Surrogate-model predictions

Within ML-predicted r2SCAN+rVV10, LaH2 (111)/BaZrO3 (100) (remark: this method failed a lab check: work of separation) is found to have an interface separation energy of 0.99 J m⁻².
HfN (100)/BiOI (001) was studied in ML-predicted r2SCAN+rVV10 (remark: this method failed a lab check: work of separation), where its interface separation energy equals 0.82 J m⁻².
Pd3Te2 (010)/MgAu (110) was studied in ML-predicted r2SCAN+rVV10, where its interface separation energy equals 1.87 J m⁻².
Within ML-predicted r2SCAN+rVV10, LaPd3 (110)/MgAu (110) is found to have an interface separation energy of 2.75 J m⁻².